According to ML-r2SCAN, Ni4IrPd (space group P4/mmm) has a smallest principal Drude plasma energy ħω_p of 5.23 eV. According to ML-r2SCAN, Ca2PtSn (space group P4/mmm) has a v_l of 3.56 km s⁻¹. According to ML-r²SCAN + SOC, RbTaCl2F4 (space group P42/mcm) has a spin-splitting strength α in the conduction band of 0.0000 eV Å. According to ML-r2SCAN, AlZn₃Pt₄Ba₂ (space group P3̄, No. 147) has a SOC-corrected cohesive energy of 3.98 eV per atom. At the ML-r2SCAN level, RuMgBa₂O₆ (space group P2₁/c, No. 14) shows a current spin polarization of 100 %. At the ML-r2SCAN level, Ti₅Ge₃PPt₇ (space group Imm2, No. 44) shows a minimum plasma frequency of 1.21 eV. According to ML-r²SCAN+rVV10, orthorhombic SrZrO₃(101)/GaP(100) has a dipole-induced potential shift at the interface of -1.00 eV. According to ML-r²SCAN+rVV10, C13H10Ga2N2PtS (space group P-1) has a SOC-corrected cohesive energy of 5.14 eV per atom. According to ML-r2SCAN, La4Ni2Au3 (space group P-3m1) has an absorption cross section per particle volume (C_abs/V) for a small sphere immersed in water, 400 to 700 nm of 20.7 μm²/μm³. At the ML-r²SCAN+rVV10 level, Na2In2TeSe3 (space group C2) shows a stiffness matrix element C12 of 20 GPa. According to ML-HSE06, WTiNiBa₃O₉ (space group P6₃mc, No. 186) has a predicted minimum vertical band gap in the presence of SOC of 4.10 eV. According to ML-r2SCAN, G-phase Ni₁₆Fe₆Si₇ has an absolute value of the spin polarization at E_F of 7.3 %. At the ML-r2SCAN level, In₄Co₅Sr (space group P4/mmm, No. 123) shows a reflectance at 650 nm of 53.1 %. At the ML-r2SCAN level, SrB2S3O13 (space group Pnma) shows a density of 3.01 g/cm^3. According to ML-r²SCAN + SOC, Ca₂RbBr₅ (space group Immm, No. 71) has a spin-splitting parameter α of the valence band of 0.0000 eV Å. According to ML-r2SCAN, Ag₂Rh₈Ti (space group Immm, No. 71) has a minimum plasma frequency of 2.97 eV.